ML-r²SCAN with HSE06 band edges gives the O self-interstitial in Na2O7Te2 (space group Imma, orthorhombic) (in the growth environment that most promotes this defect) (remark: further charges may be stable) a formation energy with Fermi level in mid gap of 2.43 eV.
ML-r²SCAN+rVV10 predicts that the (111) surface of Na2B2Se5 (space group Cmcm) has an ionization potential of 5.34 eV.
ML-r²SCAN+rVV10 predicts that a neutral vacancy on the Ag sublattice in Ag3Ga3S7Zn (space group I-42d, tetragonal) (Ag-rich chemical potentials) has a formation energy of 1.02 eV.
ML-r²SCAN+rVV10 with HSE06 band edges predicts that Cu replacing Be in BeCa3Te4 (space group I-42m, tetragonal) (remark: further charges may be stable) has a transition level above valence band (+1/0) of 0.34 eV.
ML-r2SCAN gives Ca3LaP3 (space group P213, cubic) (remark: without LO-TO splitting) a highest zone-center phonon of 295 cm-1.
ML-r²SCAN+D3 gives amorphous germanium-arsenic-antimony-selenium (10 at.% Ge, 6 at.% As, 17 at.% Sb and 67 at.% Se) (remark: a learned potential made the glass) a formation energy of -0.13 eV/atom.
ML-r²SCAN+U gives CrMn3O16Th4 (space group Pm, monoclinic) an electron effective mass of 3.5 m_e.
ML-HSE06 gives Si replacing As in As2IrRhTi2 (space group Pm, monoclinic) (remark: further charges may be stable) a transition level above valence band (0/-1) of 0.00 eV.
ML-DD-RSH-CAM with spin-orbit coupling predicts that S5Sn2Sr (space group Pnma, orthorhombic) has an estimated band gap of 2.55 eV.
ML-HSE06 gives KAgNpS3 (space group Cmcm) an electronic permittivity of 5.48.
ML-HSE06 predicts that the (101) face of AgCuSiTe4Zn (space group Pc, monoclinic) (from the bulk band edges) has an ionization potential of 5.32 eV.
ML-PBEsol predicts that Al2Sc5Te2 (space group Cmce, orthorhombic) has a formation energy of -0.79 eV/atom.
ML-r²SCAN+D3 gives amorphous As10Se90 (remark: a learned potential made the glass) a formation energy of 0.07 eV/atom.
ML-r2SCAN predicts that crystalline V3Ru on a-Al2O3 (remark: a learned potential made the glass; this method failed a lab check) has an effective work function of 4.13 eV.
ML-r²SCAN+rVV10 gives amorphous (Sn0.88Zr0.12)O2 (remark: a learned potential made the glass) a formation energy of -1.96 eV/atom.
ML-r2SCAN gives In3Na3O8Pb (space group R-3m, rhombohedral) (temp. 300 K) an isotopically pure lattice thermal conductivity of 5.2 W/(m K).
ML-r2SCAN gives the (110) surface of Ba3Pd3Sn (space group Cmcm) a surface energy of 0.55 J/m2.
ML-HSE06 gives BLiMg4Te8Zn2 (space group P1, triclinic) an estimated band gap of 2.49 eV.
ML-HSE06 predicts that Cs3FeS5SeTm2 (space group Pna21, orthorhombic) (remark: 4f levels left out) has an estimated band gap of 2.41 eV.
ML-r2SCAN predicts that Be5Te4Se (space group I-4) (temperature: 300) has a mean lattice thermal conductivity with one isotope of each element at 300 K by the Boltzmann equation in r2SCAN of 57 W/(m K).
ML-r²SCAN+rVV10 gives the (001) face of AlAs2In2LiSe2 (space group P-4m2, tetragonal) a surface energy of 0.58 J/m2.
ML-HSE06 gives SrLa5Al8Th2O24 (space group P-4m2) an estimated band gap of 0.00 eV.
ML-r²SCAN+rVV10 gives TaPtS3 in bilayer form (remark: this method failed a lab check) a work of separation of 0.361 J/m².
ML-r²SCAN+rVV10 gives FrLiMgPo2 (space group I-4m2) an estimated band gap of 1.88 eV.
ML-r2SCAN gives crystalline W3Lu on a-HfO2 (remark: a learned potential made the glass) a unrelaxed work of separation of 3.79 J/m².
ML-r²SCAN+rVV10 gives amorphous Y-Hf-Zr-O (cation ratio Y:Hf:Zr = 69:20:11) (remark: a learned potential made the glass) a Young's modulus of 123 GPa.
ML-HSE06 + SOC predicts that In0.125Al0.6875Ga0.1875P/In0.4375Al0.5Ga0.0625P on In0.25Al0.75As(001) (remark: this method failed a lab check) has an electron barrier from the first layer into the second of 0.20 eV.
ML-r2SCAN predicts that PdPt7 (space group Fm-3m, cubic) has a formation energy of -0.02 eV/atom.
ML-r2SCAN gives LaPt2 on ZnO(10-10) an interface energy of -1.17 J/m².
ML-revTPSS gives Cu5Ge2 (space group Cmcm, orthorhombic) an estimated band gap of 0.00 eV.
ML-r²SCAN+rVV10 with HSE06 band edges predicts that fluorite-type PtIn2(111)/trigonal Hf2N2S(01-11) (remark: this method failed a lab check) has an electron barrier of 0.41 eV.
ML-r²SCAN+rVV10 predicts that Cs8K8Ca15RhCl48 (space group P-1) has a bulk modulus of 21.9 GPa.